Estimates, from a fitted model

# ML-estimated band gap [eV]; ML-estimated volume modulus [GPa]; ML-estimated total thermal conductivity [W/(cm K)]; ML-estimated Debye temperature [K]; ML-estimated enthalpy of formation ΔH_f [eV atom⁻¹]
Y1.98Eu0.02O2Se | 3.64 113 0.066 407 -3.57
CuIn3Na2P6 (space group #15) | 1.30 49.1 0.0226 279 -0.36
KP(SO4)2 | 7.44 21.3 0.0207 322 -1.89
In6Ge3O8 | 1.77 83 0.055 292 -1.49
Bi2ZnK2S5 | 1.62 29.4 0.0063 200 -0.82
MgLuY5Se10 | 2.04 63 0.0127 246 -2.04
Ba0.96Sr0.04O | 4.23 74 0.0158 287 -2.86
Si0.05Ge0.95 | 0.77 75 0.154 370 -0.03
Tl2Cd3Te4 | 1.30 24.4 0.0050 129 -0.40
RbTb2Cu0.9Tl0.1Se4 | 1.53 46.8 0.0104 213 -1.69
TiTl0.25K0.75S2 | 0.76 45.3 0.0111 281 -1.51
Cs0.25GeH0.75Br3 | 3.76 9.4 0.00490 116 -0.74
SrMnH3N3 | 1.76 46.9 0.0328 386 -0.49
SbSeCl | 1.96 25.5 0.0110 165 -0.56
Al0.64Ga0.36As | 2.17 75 0.182 366 -0.53
CdAgAs | 0.16 71 0.0119 197 -0.08
LiIn2AgS4 | 2.44 46.7 0.0195 240 -0.81
NaAlSnSe4 | 2.33 19.8 0.0108 171 -0.87
Lu1.92La0.08CdS4 | 2.55 76 0.0266 235 -1.86
BiCdOF2 | 3.36 82 0.0096 236 -1.86
Rb2PtI5.7Cl0.3O18 | 2.47 27.9 0.0092 207 -0.59
Ba2B6H4O10.4Te2.6 | 3.64 28.9 0.0201 253 -2.09
Rb2ZrBr6 | 3.41 13.1 0.0058 136 -1.91
Na0.85K0.15BSi3O8 | 7.37 70 0.0228 607 -2.97